ML-r²SCAN with HSE06's shift predicts that amorphous Ni51Al40Sc9 oxide (remark: a learned potential made the glass; this method failed a lab check) has a predicted E_Tauc of 4.50 eV.
ML-r²SCAN with HSE06's shift predicts that a-SiO2-HfO2 (47 mol% HfO2, balance SiO2) (remark: a learned potential made the glass; this method failed a lab check) has a predicted E_Tauc of 6.03 eV.
ML-r²SCAN with HSE06's shift gives a-W0.92Si0.04Al0.04O1.16N1.16 (remark: a learned potential made the glass; this method failed a lab check) a predicted E_Tauc of 2.92 eV.
ML-r²SCAN with HSE06's shift predicts that amorphous B68La16Zr16 oxide (remark: a learned potential made the glass; this method failed a lab check) has a predicted E_Tauc of 5.98 eV.